Surrogate-model predictions

Q: What does estimated HSE06 give for scandium substituting for carbon beside carbon at a silicon site in 4H-SiC (remark: shallow levels aren't counted)?
A: The +1/0 level relative to the VBM is 1.21 eV.

Task: estimate the ML-estimated HSE06 result for Br occupying one O site directly beside substitutional In on the Hf site in monoclinic HfO2 in P21/c (remark: shallow levels aren't counted).
Answer: thermodynamic +2/0 level above the valence band 1.03 eV

Task: estimate the ML-estimated HSE06 result for Cu on Al's site next to Mo on Al's site in theta-Al2O3 in C2/m (remark: shallow levels aren't counted).
Answer: transition level above valence band (0/-1) 3.37 eV